# Surrogate-model predictions for materials that may not exist (not first-principles results)

Compound  Method  Remark  Formation energy [eV/atom]
amorphous H39Si22N21C18 at 2.213 g/cm³  ML-r2SCAN+rVV10  a learned potential made the glass  -0.40
melt-quenched amorphous Zr74B16N10  ML-r²SCAN  a learned potential made the glass  -0.40
amorphous Zr85Al15 oxide  ML-r2SCAN+rVV10  a learned potential made the glass  -3.60
melt-quenched amorphous Si6B14C73O7 (density 2.525 g/cm³)  ML-r2SCAN+rVV10  a learned potential made the glass  0.21
melt-quenched amorphous (HfO2)0.789(Al2O3)0.081(ZrO2)0.13  ML-r2SCAN+rVV10  a learned potential made the glass  -3.66
melt-quenched amorphous (In2O3)0.325(GeO2)0.517(SnO2)0.159  ML-r2SCAN+rVV10  a learned potential made the glass  -1.76
amorphous Hf94Sc6 oxynitride with 44% N  ML-r2SCAN+rVV10  a learned potential made the glass  -2.82
a-Cu61Zr39  ML-r²SCAN  a learned potential made the glass  -0.07
melt-quenched amorphous (SiO2)0.7(P2O5)0.111(SrO)0.189  ML-r2SCAN+rVV10  a learned potential made the glass  -2.92
melt-quenched amorphous (ZnO)0.649(SnO2)0.27(Ga2O3)0.081  ML-r2SCAN+rVV10  a learned potential made the glass  -1.70
amorphous C50B26H9N15 at 2.899 g/cm³  ML-r2SCAN+rVV10  a learned potential made the glass  0.16
melt-quenched amorphous Ge14Sb27Te16S43  ML-r2SCAN+rVV10  a learned potential made the glass  -0.16
melt-quenched amorphous Zr0.91Al0.09O1.019N0.624  ML-r2SCAN+rVV10  a learned potential made the glass  -2.82
melt-quenched amorphous Si0.67Ba0.33O0.427N0.829  ML-r2SCAN+rVV10  a learned potential made the glass  -1.84
amorphous Si5Se71Te24  ML-r2SCAN+rVV10  a learned potential made the glass  0.04
melt-quenched amorphous Ni23B10P17Te50  ML-r²SCAN  a learned potential made the glass  -0.03